# Values estimated by a neural network for known or invented materials

Q: What does an ML model of a dielectric-dependent hybrid+SOC give for β-Al0.75Ga1.25O3/β-Al0.75In0.25GaO3 on β-Al0.25Ga1.75O3(010) (remark: this method failed a lab check)?
A: The hole barrier from the first layer into the second is 0.00 eV.

Task: estimate the ML-r²SCAN result for LaFeH3 [Pm-3m].
Answer: bulk modulus 102 GPa

Task: estimate the ML-r2SCAN with hybrid band edges result for amorphous Ta2Zr2O9 on Si3Ge (remark: a learned potential made the glass; this method failed a lab check).
Answer: electron barrier 1.04 eV

Q: What does ML-HSE give for an O_P center in Ca2Si2AsP3 [C2] (remark: further charges may be stable)?
A: The transition level above valence band (+1/0) is 1.28 eV.